aluminum phosphide (110) covered by niobium monoxide
functional: ML-r²SCAN with HSE06 band edges
remark: this method failed a lab check
electron barrier: 0.82 eV